Estimates, from a fitted model

For each compound: ML-estimated optical refractive index; ML-estimated thermal conductivity [W/(cm K)]; ML-estimated formation enthalpy [eV per atom]; ML-estimated modulus of rigidity [GPa]; ML-estimated volume per atom [Å³]
EuH3 = 2.73 0.0491 -0.55 29.1 11.55
BaI2H4O2 = 1.82 0.0103 -1.4 9.4 18.78
Hf2SrF10 = 1.44 0.0185 -4.1 25.9 15.02
CuClF = 1.86 0.0224 -1.2 15.3 16.46
F3LiSr = 1.47 0.0351 -3.8 47.1 11.68
FeH4Br3N = 1.84 0.0149 -0.63 10.3 16.29
Ni3Be4TeSe3O19 = 1.76 0.0411 -1.6 45.9 11.44
NiMnB2O6 = 2.17 0.087 -2.1 94 8.69
FeTl3RbN9C8 = 1.74 0.0148 0.20 8.9 19.45
Rb2BCs4ClO4 = 1.68 0.0056 -1.9 8.7 26.5
SrTiSi3O9 = 1.73 0.0273 -3.2 61 12.69
Tm0.1Sc0.2372Fe0.0048Sm1.658O3 = 2.02 0.0236 -3.8 64 14.99
Sr2Cu(VO4)2 = 1.95 0.0229 -2.6 34.6 14.25
Ce0.9Ge0.1O2 = 2.38 0.072 -3.6 75 13.30
GdDyV2O8 = 2.02 0.066 -3.2 48.2 13.64
AgBSi3O8 = 1.63 0.0186 -2.7 46.8 11.93